Every entry in this file is a machine-learned estimate of what the listed functional would return, not a calculated or measured result. Some random noise has been added.

For a system consisting of Cu2O (Pn-3m) with the Au_i defect sitting right next to W occupying one Cu site (remark: all defects neutral), the ML-HSE06 pairwise binding energy is 3.1 eV.
For reference, the ML-HSE06 binding energy (cost of moving the two defects far apart, all species neutral) for an extra C atom between lattice sites immediately neighbouring B substituting for Ge in quartz-type GeO2 is about 3.6 eV.
Note that the ML-HSE06 neutral binding energy (referenced to the two isolated neutral defects, positive if pairing is favoured) for a pair of adjacent defects in bulk 2H-WSe2 comprising an extra N atom between lattice sites and Bi on the W sublattice is about 0.4 eV.
The entry for the Ag_i defect directly beside the La-on-Ga substitution in GaSb records the ML-HSE06 pair binding energy (energy of the isolated neutral defects minus that of the neutral pair) as about 1.82 eV.
For the first-neighbour pair formed by one Y atom in place of a host Ga atom and interstitial Pd in zinc-blende GaSb, the pair binding energy (neutral charge states, negative if unbound) at the ML-HSE06 level of theory is about 1.4 eV.
Within the ML-HSE06 approximation, the defect-pair binding energy (all species neutral, positive for attraction) for the nearest-neighbour pair of one N atom in place of a host As atom and one Sn atom in place of a host Ga atom in GaAs takes the value 0.6 eV.
For tetragonal SrTiO3 containing the Zn-on-Ti substitution and Ca on the Sr sublattice as nearest neighbours, the pair dissociation energy (energy needed to split the neutral pair into isolated neutral defects) expected from ML-HSE06 is 0.6 eV.
In ML-HSE06, the pair stabilization energy (energy saved by combining two neutral defects into a neutral complex) associated with N substituting for O in the first coordination shell of a single F interstitial in TiO2 (I41/amd) is 0.55 eV.
Evaluating the pairing energy (isolated neutral defects minus neutral pair, positive if bound) for interstitial Al next to the W_Y substitutional defect in Y2O3 (Ia-3) with ML-HSE06 gives 0.7 eV.
The value we adopt for the ML-HSE06 defect binding energy (pair and separate parts all uncharged, positive means bound) of quartz-type GeO2 containing an interstitial Cu atom and the P_O substitutional defect as nearest neighbours is 3.1 eV.
At the ML-HSE06 level, the neutral binding energy (referenced to the two isolated neutral defects, positive if pairing is favoured) for MoS2 (P63/mmc) with a single Nb interstitial sitting right next to interstitial Mo is about 1.32 eV.
Going by ML-HSE06, the pair binding energy (energy of the isolated neutral defects minus that of the neutral pair) for a complex of Co occupying one Zr site and a single As atom replacing Si at nearest-neighbour separation in zircon, ZrSiO4 should be about 4.9 eV.
